Machine-learning estimates, not calculations

a cubic GaN(111)B/SrMg2N2(0001) junction was studied in ML-r²SCAN+rVV10, where its W_sep equals 2.78 J/m².
Within ML-r²SCAN+rVV10, Mg(0001) in contact with SiO2(110) (rutile type) (remark: this method failed a lab check: a work of adhesion's change between two substrates) is found to have a W_sep of 1 J/m².
Within ML-r²SCAN+rVV10, a HoS(100)/K2S3(100) junction (remark: this method failed a lab check: work of separation) is found to have a W_sep of 0.72 J/m².
a Pt2Si(112)/Co2AlSi2(0001) junction was studied in ML-r²SCAN+rVV10, where its W_sep equals 2.84 J/m².